The following values are all machine-learning estimates of the named functional's results, rather than calculations or measurements. Some random noise has been added.

Surrogate r2SCAN+rVV10 predicts the work of separation after relaxation for Au(111) bonded to TiN(001) (rock salt structure) with Al at 6.7 atoms per nm² in between (remark: this method has passed no lab check, and failed one on pairs that react) to be 1.9 J/m2.
Entry for MoSi2 on Ge(001) with interstitial S at the interface (remark: an idealized interface): surrogate r2SCAN dopant segregation energy (positive if the dopant prefers the semiconductor interior to every interface site) = -2.3 eV.
With exchange and correlation described by surrogate HSE06, the binding energy (cost of moving the two defects far apart, all species neutral) for Sb at a site normally held by B paired with Mg substituting for B at nearest-neighbour distance in BN (P63/mmc) is 4.3 eV.
Property: relaxed adhesion energy (work per area to split the interface, minimized over which surface keeps the impurity); system: the Cd(0001)-on-LaOBr(001) (matlockite structure) interface carrying 1/4 ML of C (remark: this method failed a lab check: a work of adhesion's change between two substrates); surrogate r2SCAN+rVV10 value: about 0.15 J/m2.
[surrogate r2SCAN] The dopant segregation energy (best interface site relative to the semiconductor interior, negative if the interface is preferred) for B on the Si sublattice at the interface that Si(001) forms with amorphous ErLaO3 (remark: an idealized interface; a learned potential made the glass) is about -0.1 eV.
Note that the surrogate r2SCAN solute segregation energy (energy with the dopant at its preferred interface site less that with it in the semiconductor) for the Bi_Si substitutional defect at the junction of BaSi and Si(001) (remark: an idealized interface) is about -2.2 eV.
The relaxed interfacial work of separation obtained with surrogate r2SCAN for Re(0001) on Hf-ended orthorhombic perovskite-type SrHfO3(010) with 3/4 ML of S where the two meet (remark: not checked against measurements) is 0.1 J/m2.
Note that the surrogate HSE06 defect-defect binding energy for SiGe, ordered as zinc blende (the real alloy is random) containing Ni on the Ge sublattice and Au at a site normally held by Ge as nearest neighbours (remark: all defects neutral) is about 0.34 eV.
What does surrogate r2SCAN give for the bulk-to-interface segregation energy of As on the Si sublattice at the boundary between SiGe(001) and a film of VGe2 (remark: an idealized interface)? -1.06 eV.
With surrogate HSE06, the binding energy (neutral pair relative to its separate neutral parts, positive if bound) for Ni at an interstitial site and Ta substituting for Si side by side in silicon is 2.3 eV.
Within surrogate r2SCAN+rVV10, the relaxed work of adhesion for an overlayer of Au(111) on ZrO2(001) (baddeleyite structure) with 10.6 atoms of S per square nanometre at the buried interface (remark: this method failed a lab check: a work of adhesion's change between two substrates) comes to about 0.24 J/m2.
In surrogate HSE06, the neutral-pair binding energy (positive when the pair is more stable than its separate neutral parts) associated with CaF2 in which the F vacancy has captured one H atom in an interstitial position is 1.7 eV.
When a complex of an interstitial Li atom and interstitial Na at nearest-neighbour separation in anatase TiO2 is treated with surrogate HSE06, the pair stabilization energy (energy saved by combining two neutral defects into a neutral complex) is about 1.0 eV.
Based on surrogate HSE06, the binding energy (separated minus paired, all defects neutral) for Sn occupying one La site and one As atom in place of a host O atom on neighbouring sites in hexagonal La2O3 is estimated at 4.1 eV.
Note that the surrogate r2SCAN segregation energy (minimum dopant energy over interface sites minus its energy within the semiconductor) for the As-on-Si substitution at the boundary between Si(001) and a film of TaAl3 (remark: an idealized interface) is -0.6 eV.
